Calculated results with some random noise added

## α-quartz SiO2, Na interstitial beside substitutional C on the O sublattice
approximate HSE06 results
binding energy for C_O(-1) + Na_i(+1) → C_O–Na_i(0): 1.31 eV

## 3C-SiC, O in place of one C atom paired with a V_Si vacancy
approximate HSE06 results
remark: v_Si can rearrange into a lower defect
charge-neutral pair binding energy: 5.13 eV

## rock-salt MgO, F on O's site next to Sc on Mg's site
approximate HSE06 results
energy released by the reaction F_O(+1) + Sc_Mg(+1) → F_O–Sc_Mg(+2): -0.72 eV

## baddeleyite-type HfO2, complex of a single Sn atom replacing Hf and the Mg_Hf substitutional defect at nearest-neighbour separation
approximate HSE06 results
neutral binding energy: 0.73 eV

## C [Fd-3m], As_C-C_i complex
approximate HSE06 results
transition level for +2/+1 relative to the VBM: 0.05 eV

## cubic Y2O3 [Ia-3], one Al atom in place of a host Y atom paired with the O vacancy at nearest-neighbour distance
approximate HSE06 results
-1/-2 charge-state transition energy above the VBM: 5.32 eV

## α-Al2O3, C_Al-N_O pair
approximate HSE06 results
binding energy (positive if they attract) (C_Al(-1) + N_O(-1) → C_Al–N_O(-2)): 2.14 eV

## β-Si3N4, substitutional C on the N site immediately neighbouring the C-on-Si substitution
approximate HSE06 results
neutral complex dissociation energy: 1.27 eV